monoclinic Ag₂Ba₂STe₂ [No. 12]
functional: ML-r2SCAN and r2SCAN+rVV10
ion-clamped dielectric constant: 7.03